# ML estimates for known or invented materials (not first-principles results)

[ML-r²SCAN] LaBeY₂ in P4/mmm, #123: daylight transmittance of a 10 nm film = 25.2 %
[ML-r²SCAN] TaTi₂N in P-3m1, #164: D_calc = 8.70 g/cc
[ML-r²SCAN] La₂MgScTi₂Te₂Ru in P-62m, #189: D_calc = 6.07 g/cc
[ML-r²SCAN] Sr₆Y₂InGe₇ in I-43m, #217: ε″ (interband, 0.75 eV) = 18.1
[ML-r2SCAN+rVV10] Rb₃K₃PbI₈ in R-3m, #166: predicted Eg^SOC = 3.16 eV
[ML-r²SCAN] Sb(BF₄)F₄ in Cmcm, #63, at T = 300 K: c-axis phonon thermal conductivity kph = 0.91 W/m-K
[ML-r²SCAN] Ba₇Pd₄Zn in Cm, #8: product of resistivity and electron mean free path along the least favourable axis = 59 ×10⁻¹⁶ Ω m²
[ML-r2SCAN+rVV10] Rb₆NiS₄ in P6₃mc, #186: energy separation ΔE to the next valence band = 0.000 eV
[ML-r2SCAN+U] LiCrF6 in Pnma, (101) surface: predicted Eg(surface) = 0.54 eV
[ML-r²SCAN] YTh₄CdAs₄ in Pnnm, #58: ⟨ε2^inter⟩ (800–2500 nm) = 27.4
[ML-r2SCAN shifted to the HSE06 gap] Lu₅O₄(TeO₃)₂Cl₃ in P2₁, #4: direct-transition absorption onset at α = 1 × 10⁴ cm⁻¹ = 5.11 eV
[ML-r2SCAN+rVV10] C6H13CaNO9 in P21: predicted change in the smallest direct energy gap per unit volumetric strain = 0.63 eV